Estimates for ideal, clean interfaces

a TmAu(110) [Pm-3m]/tin monoxide (001) [P4/nmm] junction was studied in ML-predicted r2SCAN+rVV10 (remark: this method failed a lab check: work of separation), where its interfacial work of separation equals 1.16 J/m2.
a bismuth diselenide (10-1) [C2/m]/zirconia(110) [P21/c] junction was studied in ML-predicted r2SCAN+rVV10, where its interfacial work of separation equals 0.73 J/m2.